Q: What does ML-r²SCAN give for La3Zn on amorphous SiO2 (remark: a learned potential made the glass; this method failed a lab check)?
A: The effective work function of the metal on the dielectric is 3.16 eV.